# Properties predicted by machine learning for possibly hypothetical materials (not calculations)

AlRaF$_5$ (Pm); ML-r2SCAN; electron polaron mass: 1.44 m_e
Sc$_3$Hf$_3$Te$_2$O$_{19}$ (P2$_1$2$_1$2); ML-r2SCAN+U and HSE06; magnitude of the hydrostatic piezoelectric coefficient d$_h$: 0.00 pC/N
F-43m GaSb (111)A/P6$_3$mc CdSe (10-10) heterojunction; ML-r2SCAN+rVV10 with HSE06 band edges; conduction-band edge of GaSb above that of CdSe: 0.53 eV
Fm-3m LaSe (100) on P6$_3$mc ZnO (0001)B, lattice match 2; ML-r2SCAN+rVV10; interfacial dipole energy: -1.69 eV
Y3GaAg2 (P4/mmm); ML-r2SCAN; 700–1350 nm absorption cross section per volume of a sphere in water in the small-particle limit: 6.32 μm²/μm³
P6$_3$/mmc Co (10-10) deposited on Pnma SrV$_2$O$_6$ (001); ML-r2SCAN+rVV10 with HSE06 band edges (remark: this method failed a lab check); p-type SBH: 3.62 eV
a-Sn$_{0.69}$Zr$_{0.31}$O$_x$; ML-r2SCAN with HSE06's shift (remark: a learned potential made the glass; this method failed a lab check); RI at 633 nm: 2.083
half-Heusler PtYSb, $\mathrm{Er_{Sb}}$, in the growth that favours it most; ML-r2SCAN with HSE06 band edges (remark: further charges may be stable); defect formation energy of the 0 charge state for E$_F$ at the valence band edge: 2.34 eV